# Values estimated by a neural network for materials that may not exist (not first-principles results)

When amorphous Tb0.8Nb0.2O1.7 on InAlAs2 is calculated with ML-r2SCAN with hybrid band edges (remark: a learned potential made the glass; this method failed a lab check; 4f levels left out), the electron barrier is 1.42 eV.

When the (001) surface of Lu8AlPO15 [Pm] (from the bulk band edges) is calculated with ML-HSE06, the ionization potential is 5.65 eV.

When a Sb2Te2Se(0001)/As2Se3(010) junction, lattice match 2 is calculated with ML-r2SCAN+rVV10 (remark: this method failed a lab check), the work of separation is 0.28 J/m².

We ran ML-r2SCAN+rVV10 on glassy 61.1SiO2–20.1Y2O3–18.8B2O3 (mol%) (remark: a learned potential made the glass) and found that its formation energy is -3.13 eV/atom.